LiV2AsO8 [P-3m1] was studied in ML-r2SCAN, where its formation energy equals -2.11 eV per atom.
The (110) surface plane of Sc2Ag4O5 [Pnna] (from the bulk band edges) was studied in ML-r2SCAN, where its ionization potential equals 5.28 eV.
Within ML-r2SCAN, quasi-harmonic to first order, BeRuW [Ima2] is found to have a mean linear thermal expansion at 300 K by r2SCAN of 6.0 10⁻⁶/K.
The (10-14) surface of Ca3Ni7C2 [R-3m] was studied in ML-r2SCAN, where its work function equals 3.13 eV.